Estimates, from a fitted model

For each compound: ML-estimated band gap [electron volts]; ML-estimated atomic volume Ω [Å³]; ML-estimated bulk modulus B [GPa]; ML-estimated total thermal conductivity [W/(m K)]; ML-estimated energy of formation [eV/atom]
Lu0.2Tm0.8CrO3, 3.14 10.84 204 3.35 -3.22
MgLi2SnS4, 3.22 22.1 39.0 4.38 -1.22
RbY0.75Sc0.25O2 (R-3m), 5.37 16.40 93 2.69 -3.03
Rb1.96Cs0.04CuCl2Br2, 1.84 30.7 16.7 0.83 -1.56
Li2TeCl6, 2.98 23.8 20.0 0.75 -1.28
CsTb9Cd2Hg2Se18, 1.66 27.8 53 0.87 -1.66
RbEuBr3, 2.96 38.2 18.0 0.83 -2.26
RbLa2I3O13, 4.02 16.11 57 1.32 -1.48